| Crystal | Symmetry | Method | Predicted energy band gap [eV] |
|---|---|---|---|
| KSrVO₄ | P2₁/c | ML-HSE06 | 5.63 |